Surrogate-model predictions

surrogate HSE06 gives iodine on the oxygen site next to nitrogen substituting for oxygen in θ-Al2O3 an energy lowering upon pairing, I_O(+1) + N_O(-1) → I_O–N_O(0) of 0.82 eV.

surrogate HSE06 gives a nearest-neighbor pair of Ti in place of one Hf atom and a Ta_Hf substitution in baddeleyite-type HfO2 a binding energy of the -2 complex of 0.01 eV.

surrogate r2SCAN predicts that O-site Te with an adjacent O vacancy with charge +2 in HfSiO4 (I41/amd) (zircon-type) has a migration barrier of 3.25 eV.

ML-HSE06 gives Be on W's site next to Mo on W's site in 2H-WS2 (P63/mmc) a binding energy (positive if they attract) (Be_W(-3) + Mo_W(0) → Be_W–Mo_W(-3)) of -0.16 eV.

ML-predicted HSE06 gives the 1NN complex of N at an interstitial site with Re occupying one Ga site in hexagonal GaN a complex binding energy, Re_Ga(+1) + N_i(+1) → Re_Ga–N_i(+2) of 0.89 eV.

ML-HSE06 predicts that a complex of a La_Zr substitution and scandium on the hafnium site in HfZrO4 (Pc) (an ordered alloy) has a defect-pair binding energy for La_Zr(+1) + Sc_Hf(0) → La_Zr–Sc_Hf(+1) of 1.1 eV.

ML-estimated HSE06 gives the Al_Ga-Fe_Ga complex in β-Ga2O3 a binding energy, neutral complex from neutral partners of 0 eV.

ML-HSE06 predicts that a complex of the N_i defect and an extra Fe atom between lattice sites at nearest-neighbour separation in 4H-SiC has an equilibrium binding energy at the valence band's top of 0.41 eV.

ML-predicted HSE06 gives Sb replacing a Ge atom paired with Ti replacing a Ge atom in germanium a binding energy (positive if they attract) (Fermi level at mid-gap) of 0.13 eV.

ML-estimated HSE06 gives C on the O sublattice and a single Sn atom replacing Zn on neighbouring sites in wurtzite ZnO (P63mc) a binding energy for C_O(-1) + Sn_Zn(+1) → C_O–Sn_Zn(0) of 1.96 eV.

ML-predicted r2SCAN gives the +1 state of interstitial Co in crystalline InGaZnO4, with Ga and Zn ordered in rows a kinetic barrier to long-range diffusion of 0.54 eV.

surrogate HSE06 gives I migration by the interstitial mechanism in Si3N4 (P63/m) (β-phase, charge +1) a hopping barrier for long-range diffusion of 0.25 eV.

estimated HSE06 predicts that the 1NN complex of Ga occupying one P site with Lu substituting for In in zinc-blende InP (remark: shallow levels aren't counted) has a E_C − ε(+1/0) of 0.77 eV.

estimated r2SCAN predicts that interstitial Fe diffusion in GeO2 (P42/mnm) (rutile, charge +3) has an activation energy for migration of 0.73 eV.

ML-predicted HSE06 gives substitutional carbon on the zirconium sublattice next to a beryllium interstitial in m-ZrO2 (remark: shallow levels aren't counted) a transition level above valence band (-2/-3) of 4.88 eV.

ML-predicted HSE06 predicts that a single Nb atom replacing Al next to a single Si atom replacing N in wurtzite AlN has a fixed-charge binding energy for Nb_Al(+1) + Si_N(-1) → Nb_Al–Si_N(0) of 1.52 eV.

ML-HSE06 predicts that the nearest-neighbour configuration of the Fe-on-Ga substitution and the Cu_Ga substitutional defect in zinc-blende GaAs (F-43m) (remark: shallow levels aren't counted) has an energy of the 0/-1 transition below the conduction band bottom of 1.14 eV.

ML-estimated HSE06 predicts that a complex of a vanadium interstitial and Mg at the Ti position in anatase (TiO2) (remark: shallow levels aren't counted) has a transition level above valence band (+3/+1) of 0.86 eV.

ML-predicted HSE06 gives N at an interstitial site and C at a site normally held by O side by side in α-quartz SiO2 a binding energy (positive if they attract) (C_O(0) + N_i(-1) → C_O–N_i(-1)) of 1.98 eV.

ML-HSE06 gives the Co_i-H_i complex in hexagonal La2O3 (P-3m1) (remark: shallow levels aren't counted) a +3/+2 level relative to the VBM of 2.19 eV.

ML-HSE06 predicts that Ga on Zn's site next to S on Se's site in zinc-blende ZnSe has a binding energy (positive if they attract) (Fermi level at the conduction band's bottom) of 0.24 eV.

estimated HSE06 gives a Pt_C substitution beside a Ge atom occupying a C site in cubic diamond (C) a binding energy (positive if they attract) (Ge_C(0) + Pt_C(+1) → Ge_C–Pt_C(+1)) of 0.02 eV.

ML-predicted HSE06 gives strontium replacing a germanium atom paired with an extra, interstitial hydrogen atom in zinc-blende SiGe (F-43m) (an ordered alloy) a stabilization energy of the pair in Sr_Ge(0) + H_i(-1) → Sr_Ge–H_i(-1) of 1.26 eV.

ML-HSE06 gives a nearest-neighbor pair of an extra, interstitial Li atom and O substituting for F in CaF2 (Fm-3m) a binding energy (Fermi level at the conduction band's bottom) of 0.34 eV.

ML-predicted HSE06 predicts that interstitial Cu next to interstitial Ni in diamond cubic Si (Fd-3m) (remark: shallow levels aren't counted) has a ε(+1/0) referenced to the valence band edge of 0.97 eV.